Machine-learning estimates, not calculations

[ML-estimated r2SCAN+rVV10] Fm-3m Co2FeAl(111) covered by I4/mmm In(101): work of separation = 2.6 J/m²